Crystal & Symmetry & System & Functional & Remark & Result \\
\hline
Zn$_2$GaPN$_4$ & #82 & C substitutional on N (CN) & ML-HSE06 & further charges may be stable & charge-state transition level (0/−1) referenced to the VBM 1.45 eV \\
melt-quenched amorphous As$_{40}$Sb$_{19}$Si$_5$Te$_{36}$ & - & - & ML-r2SCAN+rVV10 & a learned potential made the glass & density (d) 5.38 g/cm^3 \\
melt-quenched amorphous Nb$_{0.87}$Al$_{0.13}$O$_{2.37}$ & - & - & ML-r2SCAN+rVV10 & a learned potential made the glass & density (d) 4.06 g/cm^3 \\
HgGaPSe & #14 & - & ML-r2SCAN+rVV10 & - & lattice contribution to the thermal conductivity at 300 K (directional average, single isotope per element, r2SCAN + BTE) 1.22 W/mK \\